Task: estimate the ML-r²SCAN+rVV10 with HSE06 band edges result for a N atom occupying a S lattice site (N_S) in molybdenum sulfoselenide (MoSeS) (P-3m1) (growth conditions most conducive to defect formation) (remark: further charges may be stable).
Answer: E_form (EF at midgap) 1.21 eV

Task: estimate the ML-DFT (r2SCAN) result for amorphous Al46Si42Hf12 oxide (remark: a learned potential made the glass).
Answer: static relative permittivity 6.99

Task: estimate the ML-DFT (r2SCAN) result for VNb8CN2 (C2/m).
Answer: shear modulus 95 GPa

Q: What does ML-DFT (r2SCAN) give for a-Co60Fe21B19 (remark: a learned potential made the glass; the modulus is about 15% above a fully relaxed glass's)?
A: The E-modulus is 178 GPa.